Machine-learning estimates for materials that may not exist (not calculations)

Calculations on orthorhombic SnPd3In2 [Cmmm] with ML-r2SCAN yield a mean imaginary part of the interband dielectric function from 800 to 2500 nm of 28.9.